1. Cr$_3$O$_4$ (chromium(II,III) oxide) (I4$_1$/amd): ML-HSE06 with spin-orbit coupling where it matters, over all directions electron effective mass 1.2 m_e
2. MgCsSbCl$_6$ (P312): ML-r²SCAN+rVV10 electron effective mass 1.8 m_e